## Mg4Zn5Ge5Pd6 in P-6m2
ML-r2SCAN+rVV10 results
net magnetic moment: 0.000 μB/atom

## MgGaZn6 in Amm2
ML-DFT-r2SCAN results
highest plasma frequency: 8.84 eV

## MnTiO4 in P2/c
ML-DFT-r2SCAN results
vibrational free energy (298 K): 61 meV/atom

## Nb4FeMg4 in I4/mmm
ML-DFT-r2SCAN results
states at Fermi level: 0.67 per eV per atom